Machine-learning estimates (not calculations).

amorphous Ni87C13 by ML-r2SCAN (remark: a learned potential made the glass; the modulus is about 15% above a fully relaxed glass's) -> elastic modulus (E) 125 GPa
amorphous ZnO–TiO2–SiO2 (39 mol% ZnO, 34 mol% TiO2, 27 mol% SiO2) by ML-r²SCAN+rVV10 (remark: a learned potential made the glass) -> elastic modulus (E) 91 GPa
amorphous Fe71Hf15Ta14 by ML-r2SCAN (remark: a learned potential made the glass; the modulus is about 15% above a fully relaxed glass's) -> elastic modulus (E) 135 GPa
amorphous Zr46In31Si17B6 by ML-r2SCAN (remark: a learned potential made the glass; the modulus is about 15% above a fully relaxed glass's) -> elastic modulus (E) 92 GPa